Task: estimate the ML-r2SCAN result for Mg3NiGa12 [P2/m].
Answer: interband ε2 at 0.5 eV 183

Q: What does ML-r2SCAN give for Mn4AlSi7 [I-4m2]?
A: The interband ε2 at 0.5 eV is 20.

Task: estimate the ML-r2SCAN result for ZnFe2Ir9 [P4/mmm].
Answer: interband ε2 at 0.5 eV 152

Q: What does ML-r2SCAN give for Ca3Ga12Fe2Rh [P-1]?
A: The interband ε2 at 0.5 eV is 60.

Task: estimate the ML-r²SCAN+rVV10 result for Cu3BiRu2O15 [C2/c].
Answer: interband ε2 at 0.5 eV 13

Q: What does ML-r2SCAN give for YTi4NbC6 [Cmc21]?
A: The interband ε2 at 0.5 eV is 38.

Q: What does ML-r2SCAN give for BaTh3Al8Ag15Pd9 [C2]?
A: The interband ε2 at 0.5 eV is 107.

Q: What does ML-r2SCAN give for Cu8ZnAl2 [C2/m]?
A: The interband ε2 at 0.5 eV is 68.